# Learned estimates of DFT results for possibly hypothetical materials (not simulated directly)

compound	space group	method	V/N [Å^3/atom]
Y5Ag4Ga	C2/m	ML-r2SCAN	23.9